Approximate values from a learned model:

compound	space group	case	method	result
BaSrGe₂Pd₂Au₂	No. 8	-	ML-r2SCAN meta-GGA	interband ε2 (2 eV) 10.4
Pb₂CeCu₅S₆	No. 12	at 300 K	ML-r2SCAN meta-GGA	median lifetime (heat carriers) 3.64 ps
CaAlGe₃	No. 107	-	ML-r2SCAN meta-GGA	Debye temperature 228 K
Mn₇Al₁₆TeSeO₂₈	No. 111	-	ML-HSE06 hybrid DFT	estimated band gap with spin-orbit coupling 2.80 eV